Predictions of a model fitted to DFT for known or invented materials (not first-principles results)

ML-r²SCAN gives the (111) surface of RuYbCa2O6 in P2_1/c a γ_surf of 1.3 J/m². ML-r²SCAN with HSE06 band edges predicts that AlN(000-1) covered by NbAl3 (remark: this method failed a lab check) has a φBn of 1.7 eV. ML-r²SCAN predicts that Ta4Zn3O12F2 in C2/c has a formation energy of -2.8 eV/atom. ML-r²SCAN+rVV10 with HSE06 band edges gives an AlN(11-20)/tetragonal PbTiO3(100) heterostructure a valence band offset of AlN with respect to PbTiO3 of 0.1 eV. ML-r²SCAN+rVV10 predicts that Al2O3(0001) (corundum structure) with a Cd(0001) overlayer (remark: this method failed a lab check) has a work of separation of 0.8 J/m². ML-r²SCAN predicts that an amorphous SiO2/HfO2 gate stack with 75% Te–25% Sm oxide dipole layer (remark: a learned potential made the glass; this method failed a lab check; the HfO2 is largely crystalline) has a threshold-voltage change (ΔVTH) of -0.70 V. ML-r²SCAN+U gives the (001) surface of La6Gd2O15 in P-1 (from the bulk band edges) an ionisation energy of 5.1 eV. ML-r²SCAN predicts that Ag8In22Mg3Sr6 in Imm2 has a formation energy of -0.3 eV/atom.